Estimates, from a fitted model

For each compound: ML-estimated elastic modulus E [gigapascals]; ML-estimated formation enthalpy [eV per atom]; ML-estimated Debye characteristic temperature [K]; ML-estimated hardness [GPa]
Mn3SbAs0.819P0.091 is 86 -0.25 264 2.9
Ag0.99Cu0.01 intermetallic is 84 0.01 225 1.1
Zr2.65Ni2Pb0.35 is 142 -0.51 295 8
titanium niobium nitride Ti0.24Nb0.76N is 425 -1.34 536 19
Cr0.95Mn0.05N0.97 is 420 -0.71 736 22
Na3LaGe2O7 is 83 -2.41 383 4.3
Hf0.72Nb0.28Mg2 is 91 -0.01 290 2.2
In1.35Yb0.65Ge2O7 is 158 -2.27 427 9
tantalum titanium carbide Ta0.9Ti0.1C [Fm-3m] is 522 -0.76 614 31
barium manganese iron arsenide BaMn1.59Fe0.41As2 is 77 -0.78 258 2.9
BeGe2Fe4O11 is 186 -1.92 571 10
barium nickel tin antimonide Ba0.42Ni4Sn3.08Sb8.92 is 109 -0.27 257 4.7
cobalt boride CoB3 is 387 -0.19 899 20
Cd0.92In0.08 intermetallic is 46.2 0.00 168 0.9
FeMnV intermetallic is 212 -0.17 454 7.4
nickel selenide Ni5Se is 156 -0.12 351 2.8